{"compound": "Ti4Al5", "space_group": "I4/mmm", "system": "(301) surface", "method": "ML-r2SCAN", "work function [eV]": 4.42}
{"compound": "a-S71Ga16Ge13", "method": "ML-r2SCAN+D3", "remark": "a learned potential made the glass", "formation energy [eV atom⁻¹]": -0.32}